## lithium aluminum disulfide in I4/m
ML-DFT-r2SCAN results
isotopically pure average lattice thermal conductivity at 300 K (r2SCAN, BTE): 7 W/mK

## LaInSb2 in P4/mmm, (100)-oriented surface
ML-DFT-PBEsol results
specific surface energy: 0.6 J/m^2

## Ta7TiMnAl6 in R-3m, (12-32)-oriented surface
an ML model of the study of adsorption in HSE06 (starting from r2SCAN's structures) results
ΔE_N* (HSE06): -2.5 eV

## InAs0.8125P0.1875/In0.75Al0.1875Ga0.0625As0.6875Sb0.3125 heterojunction on a (001) GaSb substrate
ML-HSE06+SOC results
remark: this method failed a lab check
ΔE_v (InAs0.8125P0.1875 relative to In0.75Al0.1875Ga0.0625As0.6875Sb0.3125): -0.2 eV

## Pnma SnS(100) on Pnma SrZnO2(001), fit 2
ML-r2SCAN+rVV10 with HSE06 band edges results
ΔE_v (SnS relative to SrZnO2): 2.4 eV

## Ca4Ga5As in Immm
ML-r2SCAN+rVV10 results
modulus of rigidity: 35 GPa

## Zr2TiRu3 in P4/mmm, (001) surface
ML-DFT-r2SCAN results
specific surface energy: 2.6 J/m^2

## HfPdGeSe in I4/mmm, (105)-oriented surface
an ML model of the study of adsorption in HSE06 (starting from r2SCAN's structures) results
ΔE_N* (HSE06): 0.1 eV

## film of YbPd (111) on SrZn2As2 (0001)
ML-r2SCAN+rVV10 results
remark: this method failed a lab check
work per unit area to separate the interface into two free surfaces: 2.0 J/m^2

## glassy Si31.7Mg3.9O58.6N5.8
ML-r2SCAN with HSE06's shift results
remark: a learned potential made the glass; this method failed a lab check
estimated optical band gap (Tauc): 6.4 eV

## SrZr0.75Sn0.25O3/BaZrO3 on Ba0.5Ca0.5Zr0.25Hf0.75O3(001)
an ML model of a dielectric-dependent hybrid+SOC results
remark: this method failed a lab check
ΔE_v (SrZr0.75Sn0.25O3 relative to BaZrO3): -0.2 eV

## C18F18Li4O4 in P-1
ML-r2SCAN+rVV10 results
m_h: 9 m_0

## LaMg4Co in Pmma, (301) surface
ML-DFT-r2SCAN results
specific surface energy: 0.9 J/m^2

## Ba5Pt2Au5 in C2/m
ML-DFT-r2SCAN results
estimated E_gap: 0.0 eV

## film of SnSe2 (0001) on K3Sb (10-11)
ML-r2SCAN+rVV10 results
remark: this method failed a lab check
work per unit area to separate the interface into two free surfaces: 0.7 J/m^2

## C6H11Cl5OZr in P-1, V_Zr[0] defect, Zr-rich limit
ML-DFT-r2SCAN results
ΔE_f: 10.9 eV